Estimates for ideal, clean interfaces

R-3m RbLuSe₂ (0001)/R-3m KNdS₂ (0001) interface by estimated r²SCAN+rVV10 → work of separation 1.18 J/m²
P6₃/mmc Ti₂AlN (0001)/P4/mmm CuAu (110) interface by estimated r²SCAN+rVV10 → work of separation 4.43 J/m²